Learned estimates of DFT results for real and hypothetical materials (not first-principles results)

We ran ML-DFT (r2SCAN) on Ba16Pt3Au9 in P63/mcm and found that its G-modulus is 10 GPa.

When β-Al1.5Ga0.5O3/β-Al0.75In0.25GaO3 on β-Ga2O3(010) is calculated with an ML model of a dielectric-dependent hybrid+SOC (remark: this method failed a lab check), the VBO (β-Al1.5Ga0.5O3 relative to β-Al0.75In0.25GaO3) is -0.1 eV.

When a crystalline Ir3W gate electrode on a-HfO2, with 2 interfacial O atoms per nm² is calculated with ML-DFT (r2SCAN) (remark: a learned potential made the glass; this method failed a lab check), the gate electrode EWF is 4.9 eV.

When arsenene monolayer/Ru (0001) is calculated with ML-r2SCAN+rVV10 with HSE06 band edges (remark: this method failed a lab check), the electron barrier height is 0.9 eV.

We ran ML-r2SCAN+rVV10 with HSE06 band edges on a Si_Al center in GaAlP2 in R3m, no. 160 (in the growth regime where the defect forms most readily) (remark: further charges may be stable) and found that its midgap formation energy is 0.0 eV.

When a V_Ca^{0} center in Ca4AuSn3 in P4/mmm, no. 123 (at the Ca-rich extreme) is calculated with ML-DFT (r2SCAN), the formation energy is 2.2 eV.

We ran ML-r2SCAN with hybrid band edges on the a-Sr0.9Si0.1O1.1–Ge interface (remark: a learned potential made the glass; this method failed a lab check) and found that its CBO (Sr0.9Si0.1O1.1 relative to Ge) is 2.0 eV.

We ran ML-r2SCAN+rVV10 on amorphous Si73Y15Al12 oxynitride with 19% N (remark: a learned potential made the glass) and found that its density ρ is 3.0 g/cm3.